These calculated values have been blurred a little, so none is exact

HfO2 in Pca21, Si on Hf's site next to interstitial H by approximate hybrid DFT (HSE06) → Eb (Si_Hf× + H_i′ -> (Si_Hf-H_i)′, > 0 is attractive) 1.56 eV